Estimates, from a fitted model

Columns: ML-estimated Debye temperature θ_D [K]; ML-estimated formation enthalpy [eV/atom]; ML-estimated bulk modulus [GPa]
SiReSe | 335 -0.36 120
Tb3MnB6.93Ga0.07 | 605 -0.63 160
RbCo3O2 | 265 -0.94 57
LuCaSi | 298 -0.69 60
SrMo6O10 | 475 -2.08 180
RbP2Ru2 | 268 -0.69 51
Ta2TiMo | 293 -0.11 180
GdPFe4 | 381 -0.45 140
YSiPt | 303 -1.22 140
Pd3SiO | 265 -0.90 160
LuNi2B2N | 390 -0.77 210
YZnRh4 | 332 -0.47 170
Ni3Pb | 279 -0.01 140
DyFe11V | 391 -0.03 140
MgS2 | 452 -1.17 68
Zr0.8Si0.2GeO4 | 587 -2.83 220